Estimates, from a fitted model

For each compound: ML-estimated refractive index n; ML-estimated volume per atom [Å^3]; ML-estimated shear modulus [gigapascals]; ML-estimated melting point [K]
Fe2.76Ti0.24O4, 2.5 10.4 61 1700
TiK3PCO7, 1.7 14.5 25 1100
RbAlH2CO5, 1.5 11.4 26 890
NaLu0.995Ho0.005F4, 1.4 12.5 34 1200
Mn3Nd2Ge6O18 (No. 192), 1.9 13.0 48 1600
InPO3 (C2/c), 1.8 14.4 20 1100
BiS0.17Se0.83I, 3.6 32 12 800
NaGd(WO4)2 (C2/c), 2.0 12.7 40 1500
K3WO3F3, 1.5 17.1 16 1000
PF4HgCl3, 1.6 21 6.1 350
RhBr3 (No. 12), 2.6 26 13 720
ZnSe0.04C0.96O3 (No. 167), 1.8 9.5 53 1100
K2Te2O7, 1.8 15.1 39 1200
Y2Pb2O7, 2.2 13.6 75 1800
Ga2Sr3H12O12, 1.6 9.8 26 920
Cr2MgBaO8 (No. 148), 1.9 14.3 28 1300
InP0.58Sb0.42, 3.7 29 28 980
KAlHf3O8, 1.9 13.3 68 2300
Ca1.95Sr0.05MnGaO5.05, 2.0 12.3 55 1900
CuBF5, 1.4 12.1 16 650
CuPbO2 (R-3m), 2.8 14.9 29 1300
Cr3Zn2Ag2O12, 2.3 13.4 22 960
La6SeO12, 2.0 15.7 54 2200
Fe0.2Ni2.8P2O8, 1.8 10.6 61 1500